- La4W12S9O27 (space group P3): ML-r2SCAN heat of formation -2.27 eV per atom
- Ba2ZnO3(001) (C2/c)/PbTiO3(110) (Pm-3m), lattice match 2: ML-r²SCAN+rVV10 with HSE06 band edges hole barrier from Ba2ZnO3 into PbTiO3 -0.48 eV
- Ga0.75In0.25As/In0.75Ga0.25As0.9375Sb0.0625 grown on Sn(001): ML-HSE06 with spin–orbit coupling (remark: this method failed a lab check) hole barrier from In0.25Ga0.75As into In0.75Ga0.25As0.9375Sb0.0625 0.11 eV
- glassy Ge-Nb-Ti-Bi-O (cation ratio Ge:Nb:Ti:Bi = 48:36:9:7): ML-r²SCAN+rVV10 (remark: a learned potential made the glass) mass density (ρ) 4.22 g cm⁻³
- Al0.3125In0.6875As/ZnTe0.625S0.375 grown on InP(001): ML-HSE06 with spin–orbit coupling (remark: this method failed a lab check) electron barrier from In0.6875Al0.3125As into ZnS0.375Te0.625 0.64 eV
- monoclinic CePSe4 (space group P2_1/c): ML-r²SCAN+U and HSE06 high-frequency dielectric constant 6.15
- Rb2SrCr2O8 (space group R-3m), (01-12) surface, from the bulk band edges: ML-r2SCAN E_vac − E_VBM 6.84 eV
- trigonal Mn4RhPt4 (space group P-31m): ML-r2SCAN heat of formation -0.58 eV per atom
- monoclinic Ni3MgMn (space group P2_1/m): ML-r2SCAN ω_p 3.64 eV
- orthorhombic AsSe (space group Pbcn), holmium-on-arsenic substitution, in the growth environment that most promotes this defect: ML-r²SCAN+rVV10 with HSE06 band edges (remark: further charges may be stable) defect formation energy with E_F halfway between the VBM and CBM 1.12 eV
- Ta2Si on N-terminated diamond(110): ML-r²SCAN with HSE06 band edges (remark: this method failed a lab check) n-type Schottky barrier 2.67 eV
- Ge/In0.0625Al0.4375Ga0.5As on In0.25Ga0.75As(001): ML-HSE06 with spin–orbit coupling (remark: this method failed a lab check) electron barrier from Ge into In0.0625Al0.4375Ga0.5As 0.38 eV
- orthorhombic Ti5In (space group Cmmm): ML-r²SCAN, quasi-harmonic to first order α_V/3 at room temperature (r2SCAN) 9.4 ppm/K
- rhombohedral Sc3Ag2Pd4Au2 (space group R-3m): ML-r2SCAN predicted bandgap 0.00 eV
- Ba4P2O (space group P21/m): ML-r²SCAN+rVV10 (remark: without LO-TO splitting) maximum zone-center phonon frequency (no LO-TO splitting) 353 cm-1
- a-Nb2Sn2O9/GaN gate stack: ML-r²SCAN with hybrid band edges (remark: a learned potential made the glass; this method failed a lab check) electron barrier height 0.25 eV